Q: What does ML-HSE06 give for trigonal Ga$_6$Zn$_6$Ge$_4$Se$_3$S$_{18}$ (P$\bar{3}$m1, #164)?
A: The estimated band gap is 1.64 eV.

Q: What does ML-HSE06 give for Na3AcSe3 (P213)?
A: The estimated band gap is 3.31 eV.

Task: estimate the ML-HSE06 result for Ag24IrP7Te32 (P1).
Answer: estimated band gap 0.62 eV

Q: What does ML-HSE06 give for Ba(IO3)2 (Pa-3)?
A: The estimated band gap is 5.21 eV.

Q: What does ML-HSE06 give for orthorhombic ZnEuRbS$_3$ (Cmcm, #63)?
A: The estimated band gap is 1.27 eV.

Q: What does ML-HSE06 give for marcasite-type CoSb$_2$?
A: The estimated band gap is 0.00 eV.

Q: What does ML-HSE06 give for tetragonal Ni$_2$SrGe$_2$ (P4/nmm, #129)?
A: The estimated band gap is 0.00 eV.

Q: What does ML-HSE06 give for orthorhombic Ca$_3$Ta$_2$As$_3$RuPt$_3$ (Pmmn, #59)?
A: The estimated band gap is 0.00 eV.

Task: estimate the ML-HSE06 result for monoclinic NbGaSr$_4$O$_8$ (P2$_1$/c, #14).
Answer: estimated band gap 4.73 eV

Q: What does ML-HSE06 give for AgPdIrF6 (P42nm)?
A: The estimated band gap is 1.47 eV.

Task: estimate the ML-HSE06 result for Sr2CaMoO6 (I4/m).
Answer: estimated band gap 3.66 eV

Q: What does ML-DD-RSH-CAM with spin-orbit coupling give for hexagonal NpZrFrSi$_2$S$_8$ (P6$_3$/mmc, #194)?
A: The estimated band gap is 2.96 eV.

Q: What does ML-HSE06 give for hexagonal Sn$_3$RuBa$_2$ (P$\bar{6}$2m, #189)?
A: The estimated band gap is 0.00 eV.

Q: What does ML-G0W0 with spin-orbit coupling give for monoclinic InGa$_2$Au$_2$AgO$_6$ (C2/m, #12)?
A: The estimated band gap is 1.38 eV.

Task: estimate the ML-HSE06 result for RbSn2MoF8 (P-1).
Answer: estimated band gap 3.58 eV

Task: estimate the ML-GW (G₀W₀@r2SCAN) result for Sr2Ga5Ge3Sb3Te5 (P-1).
Answer: estimated band gap 0.97 eV

Q: What does ML-HSE06 give for RaPbO3 (P63mc)?
A: The estimated band gap is 1.51 eV.

Task: estimate the ML model of an optimally tuned hybrid result for monoclinic Ti$_2$Tb$_2$SrSe$_2$O$_{11}$ (Pc, #7) (remark: 4f levels left out).
Answer: estimated band gap 3.74 eV

Task: estimate the ML-HSE06 result for triclinic C$_{24}$H$_{24}$N$_4$O$_4$Si (P$\bar{1}$, #2).
Answer: estimated band gap 3.33 eV

Q: What does ML-HSE06 give for Sr4Mo4O11 (Cmmm)?
A: The estimated band gap is 0.11 eV.

Task: estimate the ML-DD-r2SCANH with spin-orbit coupling result for tetragonal GaInZnTe$_4$ (I$\bar{4}$, #82).
Answer: estimated band gap 1.72 eV

Q: What does ML-HSE06 give for triclinic SnCr$_2$S$_4$ (P1, #1)?
A: The estimated band gap is 1.12 eV.

Task: estimate the ML-DD-r2SCANH with spin-orbit coupling result for MgZn9In2Te12 (R3m).
Answer: estimated band gap 0.98 eV

Q: What does ML-HSE06 give for orthorhombic Bi$_2$Te$_3$ (Fddd, #70)?
A: The estimated band gap is 0.67 eV.

Task: estimate the ML model of an optimally tuned hybrid with spin-orbit coupling result for rhombohedral AlZnSbTe (R3m, #160).
Answer: estimated band gap 2.06 eV

Q: What does ML-HSE06 give for cubic MgTl$_2$O$_4$ (Fd$\bar{3}$m, #227)?
A: The estimated band gap is 1.68 eV.

Q: What does ML-HSE06 give for orthorhombic SrB$_2$N$_4$ (Ama2, #40)?
A: The estimated band gap is 3.31 eV.

Q: What does ML-DD-RSH-CAM with spin-orbit coupling give for orthorhombic PbIn$_2$Tl$_2$Br$_{10}$ (Pnma, #62)?
A: The estimated band gap is 3.96 eV.

Task: estimate the ML-HSE06 result for tetragonal Bi$_2$PdMg (P4/nmm, #129).
Answer: estimated band gap 0.00 eV

Task: estimate the ML-HSE06 result for monoclinic PaScTe$_4$ (P2/m, #10).
Answer: estimated band gap 1.18 eV

Q: What does ML-HSE06 give for orthorhombic Al$_2$Si$_8$Se$_{11}$O$_6$ (Pmmm, #47)?
A: The estimated band gap is 2.69 eV.

Q: What does ML-HSE06 give for trigonal Sr$_2$BaBr$_6$O$_{18}$ (P$\bar{3}$m1, #164)?
A: The estimated band gap is 5.75 eV.